Q: What does ML-r2SCAN give for Ag3InF8 in P1, #1?
A: The CBM effective mass is 5 mₑ.

Task: estimate the ML-r2SCAN result for AcAuSbH in P3m1.
Answer: CBM effective mass 0.18 mₑ

Task: estimate the ML-r2SCAN result for Sc2IF5 in Pbam, #55.
Answer: CBM effective mass 4 mₑ

Q: What does ML-r²SCAN+U give for NaNiGaF6 in P-31c, #163?
A: The CBM effective mass is 17 mₑ.

Q: What does ML-r²SCAN+U give for Ca4AmPaSn2O12 in R-3, #148?
A: The CBM effective mass is 14 mₑ.

Task: estimate the ML-r²SCAN+rVV10 result for La2InGaSe5 in Cmc21.
Answer: CBM effective mass 0.5 mₑ

Q: What does ML-r²SCAN+rVV10 give for Rb2HgNpBr6 in R-3?
A: The CBM effective mass is 12 mₑ.

Q: What does ML-r2SCAN give for Mg2AlMo3AsN10 in I4/mcm, #140?
A: The CBM effective mass is 0.8 mₑ.

Q: What does ML-r²SCAN+U give for Rb3Cu2ZnF9 in Cc?
A: The CBM effective mass is 9 mₑ.

Task: estimate the ML-r2SCAN result for Sr2ZnTeO6 in P1, #1.
Answer: CBM effective mass 0.4 mₑ

Q: What does ML-r2SCAN give for Na4Ta4TcO15 in P4_332, #212?
A: The CBM effective mass is 2.0 mₑ.

Task: estimate the ML-r²SCAN+U result for LiVFePO7 in P-1.
Answer: CBM effective mass 17 mₑ

Q: What does ML-r²SCAN+rVV10 give for C10H14MnO9 in P-1, #2?
A: The CBM effective mass is 6 mₑ.

Task: estimate the ML-r²SCAN+rVV10 result for Ba6In3Sn4Te3At3 in C2/c, #15.
Answer: CBM effective mass 0.4 mₑ

Task: estimate the ML-HSE06 with spin-orbit coupling where it matters, over all directions result for Ba2SrUO6 in R-3, #148.
Answer: CBM effective mass 26 mₑ

Q: What does ML-r2SCAN give for palladium(II) fluoride in Pbca, #61?
A: The CBM effective mass is 3 mₑ.